At the ML-r2SCAN level, Au1 Mg2 Pt3 (P-3m1, no. 164) shows a hydrostatic bulk modulus of 163 GPa. According to ML-r2SCAN, N16 Ti15 V1 (Im-3m, no. 229) has a largest atomic moment of 1.52 μB. At the ML-r2SCAN level, Ga2 Rh3 V1 (P4/mmm, no. 123) shows a resistivity times mean free path along best axis of 15.2 ×10⁻¹⁶ Ω m². At the ML-r2SCAN level, the (111) surface of RbTlAg6O4 (Pbcn) shows a predicted gap at face of 0.92 eV.